compound & space group & functional & largest longitudinal piezoelectric charge coefficient [pC/N] \\
\hline
La3AuSiS7 & P63 & ML-DFT-r2SCAN & 8 \\
Ag2BeSiS4 & I-4 & ML-r2SCAN+rVV10 and r2SCAN & 6 \\
monoclinic WTeSe & Cm, No. 8 & ML-r2SCAN+rVV10 and r2SCAN & 8 \\
triclinic W$_2$Mn$_2$GaSr$_3$Se$_{12}$ & P1, No. 1 & ML-r2SCAN+U and HSE06 & 12 \\
AgInSnTe4 & I-4 & ML-r2SCAN+rVV10 and r2SCAN & 6 \\
tetragonal Zn$_3$MgSe$_4$ & I$\bar{4}$2m, No. 121 & ML-DFT-r2SCAN & 1 \\
tetragonal CdAg$_2$GeSe$_4$ & I$\bar{4}$2m, No. 121 & ML-DFT-r2SCAN & 7 \\
orthorhombic KGeOIr & Pca2$_1$, No. 29 & ML-DFT-r2SCAN & 4 \\